A cadmium vacancy in CdPtS3 [No. 148] was studied in ML-r2SCAN with HSE06 band edges (remark: further charges may be stable), where its charge-state transition level (0/-) referenced to the VBM equals 0.4 eV.

Zinc-site vanadium in ordered ZnSe0.5S0.5 [No. 122] was studied in ML-HSE06 hybrid DFT (remark: further charges may be stable), where its charge-state transition level (+/0) referenced to the VBM equals 1.5 eV.

Within ML-r2SCAN meta-GGA, Ag and Ta on each other's sites in TaPt9Ag2 [P4/mmm] (charge: 0) is found to have a swap energy ΔE_swap for two nearby atoms of -0.1 eV.

the Ni2B/AlGaN2(000-1) contact was studied in ML-r2SCAN meta-GGA, where its energy per unit interface area equals 2.3 J/m².

Within ML-r2SCAN meta-GGA, a (20-21)-oriented LuScNi6Rh4 surface [No. 191] is found to have an E_vac − EF of 4.3 eV.

Ca5Ge3 on GaN(10-10) was studied in ML-r2SCAN meta-GGA, where its energy per unit interface area equals 0.7 J/m².

Be7C2N2 [No. 227] was studied in ML-HSEsol, where its predicted energy gap equals 2.5 eV.

Li and Sb on each other's sites in Li8YSb2Se3 [P21] (charge: 0) was studied in ML-r2SCAN+rVV10, where its swap energy ΔE_swap for two nearby atoms equals 2.0 eV.